Machine-learning estimates, not calculations

formula, symmetry, case, functional, result
diamond cubic Si, -, N_i defect next to the Si monovacancy, surrogate HSE06, charge-conserving binding energy for v_Si(0) + N_i(+1) → v_Si–N_i(+1) 2.62 eV
alpha-Al2O3, R-3c, Sc on the Al site paired with a missing Al atom, estimated HSE06, binding energy (positive if they attract) (Sc_Al(0) + v_Al(+2) → Sc_Al–v_Al(+2)) 0.32 eV
wurtzite GaN, P63mc, nearest-neighbor pair of an I_N substitution and a Ca atom occupying a Ga site, ML-estimated HSE06, complex binding energy with E_F at the conduction band's bottom 0.73 eV
β-Ga2O3, C2/m, complex of an indium atom occupying a gallium site and substitutional lithium on the gallium sublattice, ML-HSE06, "complex binding energy, In_Ga(0) + Li_Ga(-1) → In_Ga–Li_Ga(-1) 0.06 eV"
zinc-blende SiGe, F-43m, "substitutional Bi on the Ge site paired with the Cr interstitial at nearest-neighbour distance, an ordered alloy", estimated HSE06, energy gain upon Bi_Ge(+1) + Cr_i(0) + e⁻ → Bi_Ge–Cr_i(0) 0.29 eV
rutile SnO2, -, Co at an interstitial site and one Ga atom in place of a host Sn atom on neighbouring sites, ML-estimated HSE06, binding energy (positive if they attract) (between neutral defects) 2.97 eV
4H-SiC, -, Si on C's site next to interstitial Ni, ML-predicted HSE06, pair binding energy for a Fermi level at mid-gap 0.56 eV
polar orthorhombic HfO2, -, nearest-neighbor pair of a Be_i interstitial and Sr at a Hf site, ML-predicted HSE06, binding energy in the neutral charge state 7.37 eV
A-La2O3, -, Ca replacing a La atom next to substitutional I on the O sublattice, estimated HSE06, binding energy (attraction positive) for Ca_La(-1) + I_O(-1) → Ca_La–I_O(-2) 0.53 eV
monoclinic ZrO2, P21/c, Sc on the Zr sublattice in the first coordination shell of a single Co interstitial, ML-estimated HSE06, charge-neutral pair binding energy 3.84 eV
HfZrO4, Pc, "nearest-neighbour configuration of the P-on-O substitution and Sr on the Hf sublattice, an ordered alloy", estimated HSE06, binding energy (positive if they attract) (P_O(+7) + Sr_Hf(-2) → P_O–Sr_Hf(+5)) 3.1 eV
wurtzite AlN, P63mc, S_N-K_i complex, ML-predicted HSE06, binding energy (positive if they attract) (Fermi level at mid-gap) -0.51 eV
bulk 2H-WSe2, -, nearest-neighbor pair of interstitial Co and a vacancy on the Se site, ML-predicted HSE06, neutral binding energy 1.4 eV
zincite (ZnO), -, first-neighbour pair formed by substitutional Se on the O site and Mg on the Zn sublattice, surrogate HSE06, binding energy (positive if they attract) (Fermi level at the conduction band's bottom) -0.21 eV
CuAu-I ordered InGaAs2, -, "extra, interstitial Co atom beside a missing Ga atom, an ordered alloy", estimated HSE06, binding energy at E_F = the valence band's top 1.66 eV
2H-WS2, P63/mmc, 1NN complex of one Nb atom in place of a host W atom with one Se atom in place of a host S atom, ML-predicted HSE06, energy released by the reaction Nb_W(-1) + Se_S(0) → Nb_W–Se_S(-1) -0.06 eV
quartz (SiO2), P3221, Si monovacancy as a nearest neighbour of substitutional Sn on the Si site, surrogate HSE06, binding energy of the neutral pair 1.53 eV
rhombohedral LaAlO3, R-3c, nearest-neighbor pair of a C interstitial and Cl in place of one O atom, estimated HSE06, binding energy in the neutral charge state 1.87 eV
α-quartz GeO2, -, La_Ge-Li_i pair, surrogate HSE06, binding energy of the neutral pair 4.78 eV
"crystalline InGaZnO4, with Ga and Zn ordered in rows", -, Mg_Zn-Na_Ga complex, ML-predicted HSE06, reaction energy gain for Mg_Zn(0) + Na_Ga(0) → Mg_Zn–Na_Ga(0) 0.07 eV
α-SnO, -, complex of Be in place of one Sn atom and an In atom occupying a Sn site, ML-estimated HSE06, binding energy with pair and constituents neutral 0.16 eV
ZB InP, -, Ga on P's site next to Lu on In's site, ML-predicted HSE06, pair binding energy at total charge +2 0.26 eV
h-BN, P63/mmc, C_N-Fe_B pair, surrogate HSE06, binding energy of the pair in charge state 0 1.14 eV
zinc-blende GaSb, -, single S atom replacing Sb and the Al-on-Ga substitution side by side, estimated HSE06, complex binding energy with E_F at the valence band's top 0.21 eV